# Output of a DFT surrogate for materials that may not exist

Task: estimate the ML-r2SCAN meta-GGA result for monoclinic W2YKO8.
Answer: incompressibility 100 GPa